film of hexagonal copper scandium oxide (10-10) on tetragonal strontium orthotitanate (001) by ML-r²SCAN+rVV10 with HSE06 band edges → VBM of CuScO2 relative to Sr2TiO4 0.85 eV
SrSi(PO4)2 [C2/m], Al_{Si} by ML-r²SCAN with HSE06 band edges (remark: further charges may be stable) → acceptor ionization energy (0/−) 1.50 eV